Estimates for ideal, clean interfaces

crystal & functional & work of separation per unit area [J m-2] \\
\hline
hexagonal LaZn5(11-21)/hexagonal YCo5(10-10) interface & ML-predicted r2SCAN+rVV10 & 3.39 \\
tetragonal Ta5Ge3(110)/orthorhombic VB(001) interface & ML-predicted r2SCAN+rVV10 & 4.82 \\
tetragonal TaTe4(100)/hexagonal Os(0001) interface & ML-predicted r2SCAN+rVV10 & 1.61 \\
Pm-3m HoRh(111) on P42/mnm TaO2(100) & ML-predicted r2SCAN+rVV10 & 2.2 \\